ML estimates for real and hypothetical materials (not calculations).

According to ML-DFT (r2SCAN), Ti4IrC2 in Cmcm, orthorhombic has an estimated bandgap of 0.00 eV. According to ML-DFT (r2SCAN), Ba3Cd4Hg2F18 in P-31m has an effective hole mass of 10.1 m₀. At the ML-HSE06 on a learned potential's paths level, Sr diffusing interstitially in Sr4HfTi3O12 in I4mm, tetragonal (ion charge: 2, path: the easiest) shows a migration energy of 0.62 eV. At the ML-hybrid DFT (HSE06) level, MgGa2Ge3O10 in Amm2 shows a static relative permittivity of 9.3. At the ML-DFT (r2SCAN) level, InSb(110) surface in F-43m, cubic shows a VBM depth below vacuum of 4.72 eV. At the ML-DFT (r2SCAN) level, LaPdCuGe2 in I-4m2 shows a formation energy from the elements of -0.74 eV atom⁻¹. According to ML-r2SCAN+rVV10, NaScO2(10-14) [R-3m] covered by Be(0001) [P63/mmc] (remark: this method failed a lab check) has a separation work of 0.82 J/m^2. According to ML-r2SCAN and HSE06, GaCuO3 in Pnma, orthorhombic has a static relative permittivity of 14.6.